Output of a DFT surrogate:

| compound | space group | case | functional | remark | result |
|---|---|---|---|---|---|
| Au17Zr36C17PS(001) surface | Cm | - | ML-PBEsol | - | work function Φ 4.2 eV |
| Zr8Cs3SeN11 | P-1 | missing zirconium atom (V_{Zr}), at the defect's most favorable μ limit | ML-r2SCAN with HSE06 band edges | further charges may be stable | midgap formation energy 5.5 eV |
| Au3Ag2Rb | Cmmm | - | ML-r2SCAN | - | bulk resistivity at room temperature 11 μΩ·cm |
| interface between SnSr and a-HfO2, interfacial oxygen 4.5 nm⁻² | - | - | ML-r2SCAN | a learned potential made the glass; this method failed a lab check | effective work function 3.7 eV |
| SnP2O6 | C2/m | - | ML-r2SCAN | - | shear modulus G 23 GPa |
| monoclinic HfO2(11-1)/Ba3In2O6(001) interface | - | - | ML-r2SCAN+rVV10 with HSE06 band edges | - | band offset VBM(film) − VBM(substrate) -0.5 eV |
| MoC(10-10) deposited on Cu(100), lattice match 3 | - | - | ML-r2SCAN+rVV10 | this method failed a lab check | work of interfacial separation 3.7 J/m2 |
| YbNbO4 (ytterbium orthoniobate) | P2/c | niobium self-interstitial (Nb_{i}) | ML-DD-RSH-CAM | further charges may be stable | transition level ε(1+/0) measured from the VBM 4.2 eV |
| Mg on top of GaN(000-1) | - | - | ML-r2SCAN | - | interface energy -0.3 J/m2 |
| ZnTi3C(001) surface | C2/m | - | ML-RPBE | - | energy of nitrogen adsorption with the revised Perdew–Burke–Ernzerhof (RPBE) functional -2.8 eV |
| TaCa2N3 | C2/c | - | ML-r2SCAN | - | bulk elastic modulus 99 GPa |
| AlNbO4 (aluminum orthoniobate) | P-421m | (101) surface plane | ML-r2SCAN+rVV10 | - | specific surface energy 1.4 J/m2 |